Estimated by a model fitted to DFT

{"compound": "Ni (111) on WSi-terminated W5Si3 (110)", "method": "estimated r2SCAN+rVV10", "remark": "this method has passed no lab check, and failed one on pairs that react", "reversible work per unit area to separate the interface into two free surfaces [J/m2]": 4.57}
{"compound": "I41md NbAs(001) on P4/nmm ZrSiS(001)", "method": "estimated r2SCAN+rVV10", "work per unit area to separate the interface into two free surfaces [J/m2]": 3.04}
{"compound": "YAg (110)/V (100) interface", "method": "estimated r2SCAN+rVV10", "work per unit area to separate the interface into two free surfaces [J/m2]": 2.81}
{"compound": "YPt3 (100)/IrO2 (110) interface", "method": "estimated r2SCAN+rVV10", "work per unit area to separate the interface into two free surfaces [J/m2]": 3.33}
{"compound": "Y2C (0001)/CdBr2 (0001) interface", "method": "estimated r2SCAN+rVV10", "remark": "this method failed a lab check: work of separation", "work per unit area to separate the interface into two free surfaces [J/m2]": 1.84}
{"compound": "AuBr (001)/RbGeI3 (100) interface", "method": "estimated r2SCAN+rVV10", "work per unit area to separate the interface into two free surfaces [J/m2]": 0.15}
{"compound": "Fm-3m MgSe(100) on R-3m NaErS2(10-14)", "method": "estimated r2SCAN+rVV10", "work per unit area to separate the interface into two free surfaces [J/m2]": 1}
{"compound": "ScNi2 (100)/Cu2ZnSnS4 (100) interface", "method": "estimated r2SCAN+rVV10", "remark": "this method failed a lab check: work of separation", "work per unit area to separate the interface into two free surfaces [J/m2]": 3.28}
{"compound": "HfTe3 (001)/Ni3Se2 (10-11) interface", "method": "estimated r2SCAN+rVV10", "work per unit area to separate the interface into two free surfaces [J/m2]": 0.56}
{"compound": "Li2O (111)/LiO (0001) interface", "method": "estimated r2SCAN+rVV10", "work per unit area to separate the interface into two free surfaces [J/m2]": 1.38}
{"compound": "NbPd3 (112)/Al4C3 (0001) interface", "method": "estimated r2SCAN+rVV10", "remark": "this method failed a lab check: work of separation", "work per unit area to separate the interface into two free surfaces [J/m2]": 1.98}
{"compound": "VNi3 (112)/LaB6 (111) interface", "method": "estimated r2SCAN+rVV10", "work per unit area to separate the interface into two free surfaces [J/m2]": 3.14}
{"compound": "Pm-3n V3Sn(100) on Fd-3m LaNi2(110)", "method": "estimated r2SCAN+rVV10", "work per unit area to separate the interface into two free surfaces [J/m2]": 3.19}
{"compound": "PdSb2 (100)/TiC (100) interface", "method": "estimated r2SCAN+rVV10", "work per unit area to separate the interface into two free surfaces [J/m2]": 1.01}
{"compound": "LiC (101)/CdAs2O6 (10-11) interface", "method": "estimated r2SCAN+rVV10", "work per unit area to separate the interface into two free surfaces [J/m2]": 0.72}
{"compound": "Pm-3m ScAl3(110) on I4/mmm In(001)", "method": "estimated r2SCAN+rVV10", "work per unit area to separate the interface into two free surfaces [J/m2]": 1.85}